Estimated by a model fitted to DFT

Pm-3m NdZn(100) on Pm-3m NbO(100); ML-estimated r²SCAN+rVV10; work of separation: 2.92 J/m²
aluminum(111) [Fm3̄m]/Ti₃O(0001) [P3̄1c] interface; ML-estimated r²SCAN+rVV10; work of separation: 3.61 J/m²